# Properties predicted by machine learning for real and hypothetical materials

[ML-r2SCAN meta-GGA] Bi₄Ce₃O₁₂ [C2/m, no. 12]: formation energy from the elements = -2.4 eV/atom
[ML-HSE06 hybrid DFT] Dy2O2(SnN2) [P-3m1], (01-11) surface, from the bulk band edges (remark: 4f levels left out): VBM depth below vacuum = 5.4 eV
[ML-r2SCAN, quasi-harmonic to first order] Ti₁₀V₃Mo₂C₅ [Cmmm, no. 65]: αV/3 at 300 K (r2SCAN) = 6 ppm/°C
[ML-HSE06 hybrid DFT] ZrMnAg₂As₂Se₇ [P1, no. 1], zirconium vacancy (remark: further charges may be stable): (0/−) acceptor level above the valence band = 0.3 eV